Crystal; Method; Remark; Estimated Tauc gap [eV]
amorphous Ge40Sb16Se22Te22; ML-r2SCAN with HSE06's shift; "a learned potential made the glass; this method failed a lab check"; 0.5
amorphous Ti65Ta35 oxide; ML-r2SCAN with HSE06's shift; "a learned potential made the glass; this method failed a lab check"; 4.1
melt-quenched amorphous Bi50Ge19Ga18Se13; ML-r2SCAN with HSE06's shift; "a learned potential made the glass; this method failed a lab check"; 0.5
melt-quenched amorphous Ta0.8Si0.14B0.06OxNy (N/(N+O) = 0.22); ML-r2SCAN with HSE06's shift; "a learned potential made the glass; this method failed a lab check"; 3.8
melt-quenched amorphous La2O3-doped SiO2 (17 mol% La2O3); ML-r2SCAN with HSE06's shift; "a learned potential made the glass; this method failed a lab check"; 6.5
melt-quenched amorphous Sb38S30Se22As10; ML-r2SCAN with HSE06's shift; "a learned potential made the glass; this method failed a lab check"; 1.3
melt-quenched amorphous B2O3-SiO2-Al2O3 (45 mol% SiO2 and 3.9 mol% Al2O3, balance B2O3); ML-r2SCAN with HSE06's shift; "a learned potential made the glass; this method failed a lab check"; 8.0
melt-quenched amorphous Zr0.43Ti0.33Si0.24O2; ML-r2SCAN with HSE06's shift; "a learned potential made the glass; this method failed a lab check"; 4.4